Estimates for ideal, clean interfaces

Task: estimate the ML-r2SCAN+rVV10 result for the TaN-terminated tungsten carbide-structured TaN(10−11)/RuAl(110) interface (remark: this method has passed no lab check, and failed one on pairs that react).
Answer: interfacial cleavage energy 3.82 J/m^2

Task: estimate the ML-r2SCAN+rVV10 result for R-3m Bi2Te3(0001) on P63/mmc GaSe(0001).
Answer: work of separation (WoS) 0.21 J/m^2

Q: What does ML-r2SCAN+rVV10 give for the TaN(10-10) (P-6m2)/hexagonal MoTe2(0001) interface (remark: this method failed a lab check: work of separation)?
A: The work of separation (WoS) is 0.54 J/m^2.

Q: What does ML-r2SCAN+rVV10 give for the corundum-structured In2O3(0001)/Ca(111) interface (remark: this method failed a lab check: a work of adhesion's change between two substrates)?
A: The interfacial cleavage energy is 3.03 J/m^2.

Task: estimate the ML-r2SCAN+rVV10 result for the hexagonal Ti3Al(10-10)/cubic SrSe(100) interface (remark: this method failed a lab check: work of separation).
Answer: work of separation (WoS) 1.56 J/m^2

Q: What does ML-r2SCAN+rVV10 give for F-43m AlP(110) on R-3m NaScO2(0001)?
A: The work of separation (WoS) is 0.5 J/m^2.

Task: estimate the ML-r2SCAN+rVV10 result for I4/mmm Gd2BiO2(103) on P63/mmc NbSe2(0001).
Answer: work of separation (WoS) 1.05 J/m^2

Task: estimate the ML-r2SCAN+rVV10 result for the cubic FeSi(110)/tetragonal ZnGeP2(110) interface.
Answer: work of separation (WoS) 2.11 J/m^2